Estimated by a model fitted to DFT

compound	space group	case	theory	remark	result
bixbyite indium sesquioxide	Ia-3	Sc(In)-Cu(i) associate	surrogate hybrid DFT (HSE06)	shallow levels aren't counted	transition level below conduction band (+3/+2) 2.37 eV
tetragonal rutile tin(IV) oxide	-	C(O)-Mn(i) associate	surrogate hybrid DFT (HSE06)	shallow levels aren't counted	transition level above valence band (+4/+3) 1.17 eV
gallium monoarsenide	-	v(As)-Na(i) associate	ML-estimated hybrid DFT (HSE06)	-	binding energy (positive if they attract) (Fermi level at the valence band's top) 0.14 eV
trigonal silicon(IV) oxide	P3_221	diffusion of the As(O)-v(O) complex, α-quartz, triply positive	estimated DFT (r2SCAN)	-	migration barrier 3.46 eV
NiSi2	Fm-3m	Ag migration by the vacancy mechanism, fluorite-type, on Ni's site, paired with a vacancy of Ni	estimated DFT (r2SCAN)	-	migration barrier 3.57 eV
monoclinic hafnium dioxide	P2_1/c	Fe(Hf)-Sn(Hf) associate	estimated hybrid DFT (HSE06)	shallow levels aren't counted	transition level above valence band (-1/-2) 3.36 eV
magnesium monoxide	-	Cd(Mg)-F(i) associate	estimated hybrid DFT (HSE06)	-	binding energy (positive if they attract) (Cd_Mg(+1) + F_i(+1) → Cd_Mg–F_i(+2)) -0.2 eV
molybdenum	-	diffusion of the Sc(Mo)-v(Mo) complex	ML-predicted DFT (r2SCAN)	-	migration barrier 1.54 eV
elemental silicon	-	Cl(i)-Na(i) associate	ML-estimated hybrid DFT (HSE06)	-	binding energy (positive if they attract) (between neutral defects) 0.6 eV
β-Ga2O3	C2/m	interstitial Cu next to interstitial Mn	ML-predicted hybrid DFT (HSE06)	-	binding energy (positive if they attract) (Cu_i(+1) + Mn_i(0) → Cu_i–Mn_i(+1)) 0.39 eV
tetragonal SrTiO3	I4/mcm	vacancy of Sr next to interstitial Cl	surrogate hybrid DFT (HSE06)	-	binding energy (positive if they attract) (between neutral defects) 2.22 eV
sphalerite (zinc(II) sulfide)	-	Si(Zn)-N(i) associate	ML-hybrid DFT (HSE06)	shallow levels aren't counted	transition level above valence band (+1/-1) 2.86 eV
4H-carborundum	P6_3mc	Ge(C)-v(C) associate	estimated hybrid DFT (HSE06)	-	binding energy (positive if they attract) (between neutral defects) 1.24 eV
baddeleyite (zirconium oxide)	-	C(O)-Mn(i) associate	ML-predicted hybrid DFT (HSE06)	shallow levels aren't counted	transition level above valence band (-2/-3) 5.07 eV
hafnon (hafnium(IV) silicate)	-	Mg(Hf)-Zn(Si) associate	ML-predicted hybrid DFT (HSE06)	shallow levels aren't counted	transition level above valence band (-2/-3) 2.17 eV
beta-trisilicon tetranitride	-	Ba(Si)-v(Si) associate	estimated hybrid DFT (HSE06)	-	binding energy (positive if they attract) (Ba_Si(+1) + v_Si(0) → Ba_Si–v_Si(+1)) 4.14 eV
zinc-blende SiGe	F-43m	Na on Ge's site next to interstitial Na, an ordered alloy	surrogate hybrid DFT (HSE06)	shallow levels aren't counted	transition level above valence band (0/-1) 0.49 eV
gallium monophosphide	-	F(P)-Ta(Ga) associate	surrogate hybrid DFT (HSE06)	shallow levels aren't counted	transition level above valence band (-1/-2) 1.99 eV
sapphire (aluminium oxide)	-	S(O)-Li(i) associate	surrogate hybrid DFT (HSE06)	shallow levels aren't counted	transition level above valence band (+5/+3) 0.21 eV
wurtzite ZnO	-	B on Zn's site next to Si on Zn's site	ML-predicted hybrid DFT (HSE06)	-	binding energy (positive if they attract) (B_Zn(+1) + Si_Zn(+2) → B_Zn–Si_Zn(+3)) -0.72 eV
cubic boron monoarsenide	F-43m	Pd interstitial migration, zinc-blende, singly positive	estimated DFT (r2SCAN)	-	migration barrier 1.02 eV
monoclinic ordered Hf0.5Zr0.5O2	Pc	Hf(Zr)-H(i) associate, an ordered alloy	surrogate hybrid DFT (HSE06)	-	binding energy (positive if they attract) (between neutral defects) 0.12 eV
cubic dicopper oxide	Pn-3m	Ca interstitial migration, cuprite, doubly positive	ML-hybrid DFT (HSE06)	-	migration barrier 0.34 eV
hexagonal lanthanum(III) oxide	-	N(O)-Sb(La) associate	ML-predicted hybrid DFT (HSE06)	-	binding energy (positive if they attract) (N_O(-1) + Sb_La(-2) → N_O–Sb_La(-3)) 0.21 eV
tetragonal germanium oxide	P4_2/mnm	I interstitial migration, rutile, singly positive	ML-estimated DFT (r2SCAN)	-	migration barrier 0.73 eV
wurtzite GaN	P63mc	C on Ga's site next to Ni on Ga's site	ML-hybrid DFT (HSE06)	-	binding energy (positive if they attract) (between neutral defects) 3.03 eV
cubic zirconium(III) nitride	Fm-3m	diffusion of the Fe(N)-v(N) complex, rock-salt	estimated DFT (r2SCAN)	-	migration barrier 3.85 eV
cadmium(II) telluride	-	Br(Te)-Ga(Cd) associate	ML-predicted hybrid DFT (HSE06)	-	binding energy (positive if they attract) (Br_Te(+1) + Ga_Cd(+1) + 2 e⁻ → Br_Te–Ga_Cd(0)) -0.04 eV
cubic Y2O3	Ia-3	Cu on Y's site next to Hf on Y's site	ML-hybrid DFT (HSE06)	-	binding energy (positive if they attract) (between neutral defects) 4.28 eV
hexagonal boron nitride	-	C(B)-In(B) associate	surrogate hybrid DFT (HSE06)	-	binding energy (positive if they attract) (Fermi level at the conduction band's bottom) 0.69 eV
indium monophosphide	-	B(In)-Cl(P) associate	ML-predicted hybrid DFT (HSE06)	-	binding energy (positive if they attract) (B_In(0) + Cl_P(+2) → B_In–Cl_P(+2)) 0.33 eV
gallium(III) antimonide	-	Ti interstitial migration, singly positive	ML-estimated DFT (r2SCAN)	-	migration barrier 1.38 eV